{"compound": "Ge6Te3Se2S(041) surface", "space_group": "Cmcm", "system": "from the bulk band edges", "method": "ML-hybrid DFT (HSE06)", "ionization energy [eV]": 4.52}
{"compound": "FrCuF4(100) surface", "space_group": "P4/mbm", "system": "from the bulk band edges", "method": "ML-DFT (r2SCAN)", "ionization energy [eV]": 8.08}
{"compound": "Sb(SO3)F(001) surface", "space_group": "P21/m", "system": "from the bulk band edges", "method": "ML-DFT (r2SCAN)", "ionization energy [eV]": 7.06}
{"compound": "SrTiIrO6(11-20) surface", "space_group": "P312", "system": "from the bulk band edges", "method": "ML-hybrid DFT (HSE06)", "ionization energy [eV]": 7.33}
{"compound": "Tl2NpO4(101) surface", "space_group": "I4/mmm", "system": "from the bulk band edges", "method": "ML-DFT (r2SCAN)", "ionization energy [eV]": 4.67}
{"compound": "BeFe2Br8(10-1) surface", "space_group": "P1", "system": "from the bulk band edges", "method": "ML-r²SCAN+U+rVV10", "ionization energy [eV]": 7.51}
{"compound": "RbSmZnTe3", "space_group": "Cmcm", "system": "(010) surface, from the bulk band edges", "method": "ML-hybrid DFT (HSE06)", "remark": "4f levels left out", "ionization energy [eV]": 3.45}
{"compound": "SrLa2O4(102) surface", "space_group": "I-42d", "system": "from the bulk band edges", "method": "ML-hybrid DFT (HSE06)", "ionization energy [eV]": 5.15}
{"compound": "Y2ZrS5(100) surface", "space_group": "Pnma", "system": "from the bulk band edges", "method": "ML-DFT (r2SCAN)", "ionization energy [eV]": 5.42}
{"compound": "Rb2BaU2O7(103) surface", "space_group": "I4/mmm", "system": "from the bulk band edges", "method": "ML-hybrid DFT (HSE06)", "ionization energy [eV]": 4.51}
{"compound": "CdS2(211) surface", "space_group": "Pa-3", "system": "from the bulk band edges", "method": "ML-hybrid DFT (HSE06)", "ionization energy [eV]": 5.67}
{"compound": "SrMn(SO4)2(10-11) surface", "space_group": "R-3", "system": "from the bulk band edges", "method": "ML-hybrid DFT (HSE06)", "ionization energy [eV]": 7.94}
{"compound": "Mg2HfO4", "space_group": "C2/m", "system": "(11-1) surface, from the bulk band edges", "method": "ML-DFT (r2SCAN)", "ionization energy [eV]": 6.12}
{"compound": "WGeO3(10-14) surface", "space_group": "R-3c", "system": "from the bulk band edges", "method": "ML-hybrid DFT (HSE06)", "ionization energy [eV]": 5.17}
{"compound": "VBr5(001) surface", "space_group": "Pnma", "system": "from the bulk band edges", "method": "ML-hybrid DFT (HSE06)", "ionization energy [eV]": 7.49}
{"compound": "SrCaSnSbAs(3-1-21) surface", "space_group": "R-3", "system": "from the bulk band edges", "method": "ML-r²SCAN+rVV10", "ionization energy [eV]": 3.69}
{"compound": "Sr3Si2O7(110) surface", "space_group": "Cmc21", "system": "from the bulk band edges", "method": "ML-DFT (r2SCAN)", "ionization energy [eV]": 5.41}
{"compound": "Ba3Sc2Pd2O11(001) surface", "space_group": "C2", "system": "from the bulk band edges", "method": "ML-DFT (r2SCAN)", "ionization energy [eV]": 4.59}
{"compound": "Na7Li16AgB8O24(001) surface", "space_group": "Pmmn", "system": "from the bulk band edges", "method": "ML-r²SCAN+U", "ionization energy [eV]": 3.86}
{"compound": "La4Ge2Sb2Se2O11(031) surface", "space_group": "P-1", "system": "from the bulk band edges", "method": "ML-DFT (r2SCAN)", "ionization energy [eV]": 5.10}
{"compound": "C14H19NO", "space_group": "Pc", "system": "(010) surface, from the bulk band edges", "method": "ML-DFT (r2SCAN)", "ionization energy [eV]": 5.21}
{"compound": "GaN(10-10) surface", "space_group": "P63mc", "system": "from the bulk band edges", "method": "ML-DFT (r2SCAN)", "ionization energy [eV]": 6.02}
{"compound": "CaSn(PO4)2(001) surface", "space_group": "C2/m", "system": "from the bulk band edges", "method": "ML-DFT (r2SCAN)", "ionization energy [eV]": 5.32}
{"compound": "Sr6Al5In3N12", "space_group": "P21", "system": "(100) surface, from the bulk band edges", "method": "ML-hybrid DFT (HSE06)", "ionization energy [eV]": 3.52}
{"compound": "Ca3HgSi2O8(101) surface", "space_group": "P21/c", "system": "from the bulk band edges", "method": "ML-DFT (r2SCAN)", "ionization energy [eV]": 5.69}
{"compound": "Th3N4(001) surface", "space_group": "R-3m", "system": "from the bulk band edges", "method": "ML-DFT (r2SCAN)", "ionization energy [eV]": 3.88}
{"compound": "SrRu2Te5(100) surface", "space_group": "P-1", "system": "from the bulk band edges", "method": "ML-DFT (r2SCAN)", "ionization energy [eV]": 4.44}
{"compound": "Sr4As2O", "space_group": "I4/mmm", "system": "(101) surface, from the bulk band edges", "method": "ML-r²SCAN+rVV10", "ionization energy [eV]": 2.49}
{"compound": "AgAlO2", "space_group": "P63/mmc", "system": "(21-30) surface, from the bulk band edges", "method": "ML-DFT (r2SCAN)", "ionization energy [eV]": 5.35}
{"compound": "Tl2CdSiS4(102) surface", "space_group": "I-42m", "system": "from the bulk band edges", "method": "ML-r²SCAN+rVV10", "ionization energy [eV]": 5.09}
{"compound": "Ba3Sc2WO9(10-10) surface", "space_group": "P-3m1", "system": "from the bulk band edges", "method": "ML-DFT (r2SCAN)", "ionization energy [eV]": 5.56}
{"compound": "Hg2MgO3(0001) surface", "space_group": "P-3m1", "system": "from the bulk band edges", "method": "ML-hybrid DFT (HSE06)", "ionization energy [eV]": 6.61}